compound, symmetry, case, theory, result
LiVWO6, P3, (0001) surface, ML-r2SCAN, valence band maximum below the vacuum level 8.51 eV
Bi1 Ge1 Ru2 Si2, "Amm2, No. 38", -, ML-r2SCAN, formation energy per atom -0.26 eV per atom
Mg, P63/mmc, dilute C solute, ML-r2SCAN, enthalpy of solution from the pure element 1.53 eV
Bi1 Cu1 Ir1 O5, "P1̄, No. 2", -, ML-r²SCAN+U, formation energy per atom -0.99 eV per atom